# ML estimates for real and hypothetical materials (not first-principles results)

compound, space group, method, estimated band-gap energy [eV]
intermetallic UCo6Pt5Pb3, "P2_1/c, no. 14", ML-r2SCAN meta-GGA, 0.00